# Machine-learning estimates for real and hypothetical materials (not simulated directly)

With ML-r²SCAN, we obtain for Y11N13(010) surface (P21/c) an ionization potential of 2.9 eV.